Estimates, from a fitted model

# ML-estimated volume modulus [GPa]; ML-estimated coefficient of thermal conductivity [W/(m K)]; ML-estimated enthalpy of formation [eV/atom]; ML-estimated Debye temperature [K]; ML-estimated volume per atom [Å³]
Ni4P2.9Sn9.1: 95 27.0 -0.27 265 19.66
Hf0.98Zr0.02C0.97: 243 35.6 -1.09 569 12.78
O3 Ru1: 87 10.4 -0.81 437 11.71
H1 Zr2: 106 22.9 -0.36 331 16.27
Bi5 O15 V3 (#30): 57 1.78 -1.85 297 13.85
Au1 Be12: 126 65 -0.04 797 8.77
H2 Mn4 O9 Si2: 99 2.93 -2.32 498 10.99
Bi2 Sr1 Zn2: 44.5 1.86 -0.43 177 28.7
Mg2Ni3B: 138 43.5 -0.32 461 12.15
ErTmSbClO5: 104 3.04 -2.93 351 14.80
Br2 Dy1: 21.2 1.41 -1.94 162 30.5
F7 Mg1 Rb1 Zn2: 66 2.21 -3.07 383 13.22
In6 Sc4 Se20 Zn5: 41.2 1.50 -1.05 215 25.7
Br1 H4 N1 O6 P4: 18.3 1.84 -1.37 275 13.39
Ir1 Si3 Yb1: 133 15.2 -0.75 313 16.72
Ti2.44Ni2Al0.56: 143 15.8 -0.41 372 14.15
Al2 Ba1 Dy2 O7: 162 2.95 -3.66 515 12.15
Br1 Fe1: 22.1 3.00 -0.57 165 22.2
Gd2 Ni1 O4: 149 2.97 -3.02 378 12.44
Bi0.8P3.2: 43.5 3.86 -0.05 250 21.8
Ca0.5La0.5: 22.9 21.7 -0.05 183 40.4
B9C2NF16: 11.3 2.84 -2.42 247 12.59
Bi2 Ga1 O5: 76 1.96 -1.51 291 14.79
Sc0.81Zr0.4F3.19: 70 3.51 -3.96 403 15.33